Surrogate-model predictions

ML-DFT-r2SCAN run on K2SnSi3As6 [#15] finished: predicted band gap including spin-orbit coupling = 1.04 eV
ML-DFT-r2SCAN run on Pd6Pb2Te [#189] finished: imaginary part of the interband dielectric function at 1.25 eV = 31.0